# Predictions of a model fitted to DFT for real and hypothetical materials (not simulated directly)

C13H10Cl2O3Ru (space group P42/m) / ML-HSE06 / predicted energy band gap: 3.81 eV
Nd12Gd4Au8S27O9 (space group Imm2, #44) / ML-HSE06 (remark: 4f levels left out) / predicted energy band gap: 1.72 eV